Machine-learning estimates for possibly hypothetical materials (not calculations).

ZnSe/AlSb heterojunction on InAs(110)
functional: ML-HSE06 with spin–orbit coupling
remark: this method failed a lab check
electron barrier from the first layer into the second: 1.01 eV

AlGaAs (75% Al)/Si0.28125Ge0.65625Sn0.0625 heterojunction on Si0.5Ge0.5(001)
functional: ML-HSE06 with spin–orbit coupling
remark: this method failed a lab check
electron barrier from the first layer into the second: -0.04 eV

In0.3125Al0.1875Ga0.5As/In0.1875Al0.8125As on In0.625Ga0.375P(001)
functional: ML-HSE06 with spin–orbit coupling
remark: this method failed a lab check
electron barrier from the first layer into the second: 0.36 eV

InGaAs (43.75% In)/InAlP (25% In) heterojunction on Cd0.9375Mg0.0625S(110)
functional: ML-HSE06 with spin–orbit coupling
remark: this method failed a lab check
electron barrier from the first layer into the second: 0.46 eV

InGaAs (87.5% In)/InAlP (62.5% In) heterojunction on Al0.5Ga0.5P(110)
functional: ML-HSE06 with spin–orbit coupling
remark: this method failed a lab check
electron barrier from the first layer into the second: 0.59 eV

In0.0625Al0.5625Ga0.375As/InAlAs (56.25% In) heterojunction on GaSb(001)
functional: ML-HSE06 with spin–orbit coupling
remark: this method failed a lab check
electron barrier from the first layer into the second: -0.17 eV

Al0.25Ga0.75As/In0.1875Ga0.8125As on GaAs(110)
functional: ML-HSE06 with spin–orbit coupling
remark: this method failed a lab check
electron barrier from the first layer into the second: -0.34 eV

AlSb/Zn0.375Cd0.1875Mg0.4375Se on InAs(001)
functional: ML-HSE06 with spin–orbit coupling
remark: this method failed a lab check
electron barrier from the first layer into the second: -0.71 eV

ZnCdSe (50% Zn)/In0.1875Ga0.8125As0.6875Sb0.3125 heterojunction on In0.9375Ga0.0625P(001)
functional: ML-HSE06 with spin–orbit coupling
remark: this method failed a lab check
electron barrier from the first layer into the second: 0.03 eV

AlGaP (37.5% Al)/In0.4375Ga0.5625As0.1875P0.8125 heterojunction on GaAs(001)
functional: ML-HSE06 with spin–orbit coupling
remark: this method failed a lab check
electron barrier from the first layer into the second: 0.14 eV

Zn0.75Cd0.25Se0.4375Te0.5625/In0.8125Ga0.1875As0.375P0.625 heterojunction on InP(001)
functional: ML-HSE06 with spin–orbit coupling
remark: this method failed a lab check
electron barrier from the first layer into the second: -0.60 eV

In0.5625Ga0.4375As0.1875Sb0.8125/In0.4375Al0.5625P0.4375Sb0.5625 on InAs(001)
functional: ML-HSE06 with spin–orbit coupling
remark: this method failed a lab check
electron barrier from the first layer into the second: 0.56 eV